Surrogate-model predictions

| Formula | Symmetry | Case | Method | Remark | Result |
|---|---|---|---|---|---|
| monoclinic hafnium oxide | P2_1/c | Si(O)-Fe(Hf) | ML-predicted HSE06 | shallow levels aren't counted | (6+/5+) charge transition level above the VBM 0.02 eV |
| 4H-silicon carbide | - | F(C)-F(C) | ML-predicted HSE06 | shallow levels aren't counted | (0/1−) charge transition level above the VBM 3.11 eV |